Machine-learning estimates, not calculations

{"compound": "alpha-quartz GeO2", "system": "fluorine atom occupying an oxygen lattice site neighboring a silver atom occupying a germanium lattice site (F_{O}–Ag_{Ge})", "method": "surrogate hybrid DFT (HSE06)", "remark": "shallow levels aren't counted", "(−/2−) double acceptor level above the valence band [eV]": 2.82}
{"compound": "bixbyite In2O3", "space_group": "Ia-3", "system": "interstitial sodium atom neighboring a niobium atom occupying an indium lattice site (Na_{i}–Nb_{In})", "method": "ML-estimated hybrid DFT (HSE06)", "pair binding energy (neutral defects, > 0 is attractive) [eV]": -0.62}
{"compound": "tetragonal ZrO2", "system": "As_{i} migration, charge state +5", "method": "ML-predicted hybrid DFT (HSE06)", "migration barrier [eV]": 2.59}
{"compound": "hexagonal La2O3", "space_group": "P-3m1", "system": "strontium atom occupying a lanthanum lattice site neighboring a lutetium atom occupying a lanthanum lattice site (Sr_{La}–Lu_{La})", "method": "ML-hybrid DFT (HSE06)", "remark": "shallow levels aren't counted", "(0/−) acceptor level above the valence band [eV]": 0.67}